Formula & Symmetry & System & Functional & Remark & Result \\
\hline
Sc(0001) on litharge-structured SnO(001) & - & - & ML-r2SCAN+rVV10 & this method failed a lab check & work of separation 1.34 J m-2 \\
film of NbPd$_3$ on InAs(001) & - & - & ML-r2SCAN with HSE06 band edges & this method failed a lab check & n-SBH -0.31 eV \\
CaO$_5$SiSr$_2$ & P4/ncc & Ca vacancy (VCa), in the growth environment that most promotes this defect & ML-r2SCAN with HSE06 band edges & further charges may be stable & ΔH$_f$ (E$_F$ = E$_{VBM}$ + E$_g$/2) -0.32 eV \\
film of YCu$_5$ on AlP(001) & - & - & ML-r2SCAN with HSE06 band edges & this method failed a lab check & n-SBH 0.38 eV \\
zinc tetraborate & Pmn2$_1$ & - & ML-r2SCAN+rVV10 & - & average lattice thermal conductivity κ$_L$ at 300 K without isotope scattering (Boltzmann transport equation, r2SCAN) 18.7 W/m-K \\
Cr2SiS4 & Pnma & (001) surface, from the bulk band edges & ML-r2SCAN+rVV10 & - & VBM depth below vacuum 5.27 eV \\
Be2Zn2CrN4S & P-1 & - & ML-r²SCAN & - & formation energy per atom -0.66 eV atom⁻¹ \\
AlAsP (P content 12.5%)/InAlP (In content 56.25%) interface, coherently strained to (001)-oriented GaAs & - & - & ML-HSE06 with spin–orbit coupling & this method failed a lab check & conduction band offset E$_c$(In$_{0.5625}$Al$_{0.4375}$P) − E$_c$(AlAs$_{0.875}$P$_{0.125}$) 0.12 eV \\
FeNi$_2$ & Immm & - & ML-GGA-PBEsol & - & resistivity ρ at 300 K 2.30 μΩ cm \\
CuHfO$_6$Y$_2$ & P4/mmm & (101) surface plane & ML-r²SCAN & - & surface energy σ 0.93 J m-2 \\
Cu$_3$Au(111) on ZrO$_2$(111) (baddeleyite type) & - & - & ML-r2SCAN+rVV10 with HSE06 band edges & - & n-SBH 1.46 eV \\
VOsTe2Br2 & P3m1 & - & ML-r2SCAN+rVV10 & - & modulus of rigidity 19.1 GPa \\
C$_{11}$H$_{18}$BNO$_5$ & P2$_1$ & - & ML-HSE & - & ε$_{inf}$ 2.44 \\
BeCdSe$_2$ & I$\bar{4}$2d & - & ML-r²SCAN & without LO-TO splitting & maximum zone-center phonon frequency (no LO-TO splitting) 490 cm^-1 \\
a-BaO/WSe$_2$ monolayer heterojunction & - & - & ML-r2SCAN with hybrid band edges & a learned potential made the glass; this method failed a lab check & conduction band offset (BaO minus WSe$_2$) 2.11 eV \\
C$_4$Nb$_2$ScTa & P2/m & - & ML-r²SCAN & - & incompressibility 283 GPa \\